These calculated values have been blurred a little, so none is exact

formula  space group  case  theory  remark  result
monoclinic hafnium oxide  P21/c  H(i)-Sr(Hf) associate  approximate HSE06  the host may rearrange around Sr_Hf–H_i(+2); a lower state of Sr_Hf–H_i(+2) may be missing; the host may rearrange around Sr_Hf(+2)  association energy (energy cost of separating the pair) for Fermi level at the host's own trapped hole's level -0.44 eV
4H-silicon carbide  -  C(i)-Ge(Si) associate  approximate HSE06  -  association energy (energy cost of separating the pair) for neutral defects -0.24 eV